Properties predicted by machine learning for possibly hypothetical materials (not first-principles results).

formula  space group  case  functional  remark  charge-state transition level (0/-) referenced to the VBM [eV]
Cu2BeSnS4  I-42m  Li on Sn's site  ML-DD-RSH-CAM  further charges may be stable  0.70
ZnBi2O4  C2/c  Pb on Bi's site  ML-DD-RSH-CAM  further charges may be stable  1.29
Ga6GePb4O19  No. 61  oxygen self-interstitial (O_i)  ML-r2SCAN with HSE06 band edges  further charges may be stable  1.88
OsTeS  No. 198  vacancy on the osmium sublattice (VOs)  ML-HSE  further charges may be stable  0.79
SrS (strontium sulfide)  No. 225  substitutional oxygen impurity at the sulfur site (OS)  ML-HSE  further charges may be stable  3.98
B2Te2S  No. 166  sulfur on the boron site (SB)  ML-HSE  further charges may be stable  0.69
HgCdTe2 (mercury cadmium telluride)  No. 115  substitutional lithium impurity at the cadmium site (LiCd)  ML-r2SCAN+rVV10 with HSE06 band edges  further charges may be stable  0.02
AgNaGa2S4 (silver sodium gallium sulfide)  No. 121  sulfur self-interstitial (S_i)  ML-r2SCAN with HSE06 band edges  further charges may be stable  1.86
NbS3  P21/c  C on S's site  ML-r2SCAN+rVV10 with HSE06 band edges  further charges may be stable  1.02
Sn6GeO8  No. 186  substitutional nitrogen impurity at the oxygen site (NO)  ML-HSE  further charges may be stable  0.57
Ga5P3Se3  No. 25  substitutional nickel impurity at the gallium site (NiGa)  ML-r2SCAN with HSE06 band edges  further charges may be stable  0.40
As8Ir3Ru  No. 14  substitutional sulfur impurity at the arsenic site (SAs)  ML-r2SCAN with HSE06 band edges  further charges may be stable  0.79
SrGaF5 (strontium gallium fluoride)  No. 19  substitutional lithium impurity at the strontium site (LiSr)  ML-HSE  further charges may be stable  1.33
MgSiAs2  No. 122  substitutional phosphorus impurity at the silicon site (PSi)  ML-DD-RSH-CAM  further charges may be stable  1.83
GeSi3  P-4m2  Mn on Ge's site  ML-r2SCAN with HSE06 band edges  further charges may be stable  0.67
CaGaAlS4 (calcium gallium aluminum sulfide)  No. 63  substitutional magnesium impurity at the gallium site (MgGa)  ML-HSE  further charges may be stable  0.59